# Estimates from a network trained on simulations for known or invented materials (not first-principles results)

Calculations on In3 Pd2 Rh3 Zr12 (P4/mmm) with ML-DFT (r2SCAN) yield a states at Fermi level of 0.74 per eV per atom. With ML-DFT (r2SCAN), we obtain for Ir4 Ni1 Sc3 (R-3) a volume of 15.6 Å³/atom. Calculations on Mn2Hg2Sn (R-3m) with ML-r²SCAN+rVV10 yield a universal anisotropy index of 3.2. With ML-DFT (r2SCAN), we obtain for Mo2 Os3 Pd6 Rh1 Zn1 (P2_1/m) a spin polarisation at Fermi level of -2 %.